Machine-learning estimates, not calculations

formula & space group & case & method & remark & result \\
\hline
4H-SiC & - & nearest-neighbor pair of interstitial oxygen and an extra, interstitial manganese atom & ML-HSE06 & shallow levels aren't counted & transition level above valence band (+1/0) 2.28 eV \\
HfZrO4 & Pc & single F atom replacing O and a single In atom replacing Hf side by side, an ordered alloy & ML-predicted HSE06 & shallow levels aren't counted & transition level above valence band (0/-2) 5.16 eV \\
monoclinic HfO2 & - & interstitial F beside P replacing a Hf atom & estimated HSE06 & shallow levels aren't counted & transition level above valence band (+2/+1) 0.29 eV \\
monoclinic ZrO2 & - & Ti_Zr substitutional defect in the first coordination shell of substitutional Ti on the Zr site & surrogate HSE06 & shallow levels aren't counted & -1/-2 ionization level above the VBM 3.96 eV \\
beta-Ga2O3 & C2/m & nearest-neighbour configuration of As substituting for O and O at an interstitial site & surrogate HSE06 & shallow levels aren't counted & ε(+4/+3) above the valence band maximum 1.03 eV \\
wurtzite GaN & P63mc & nearest-neighbor pair of interstitial N and substitutional Li on the Ga sublattice & ML-HSE06 & shallow levels aren't counted & ε(+1/0) − E_V 1.39 eV \\
silicon & - & interstitial H paired with a Na interstitial & estimated HSE06 & shallow levels aren't counted & +2/0 ionization level above the VBM 0.14 eV \\
zinc-blende SiGe & F-43m & nearest-neighbour configuration of the C interstitial and As substituting for Si, an ordered alloy & surrogate HSE06 & shallow levels aren't counted & energy of the 0/-1 transition above the valence band top 0.66 eV \\